ML-r²SCAN+rVV10 predicts that Fm-3m SrO(100) on P63mc GaN(11-20) (remark: this method failed a lab check) has a work of interfacial separation of 1.22 J/m^2.